Learned estimates of DFT results for possibly hypothetical materials:

ScIn3 on H-terminated diamond(110) was studied in ML-r²SCAN with HSE06 band edges (remark: this method failed a lab check), where its electron barrier equals 4.9 eV.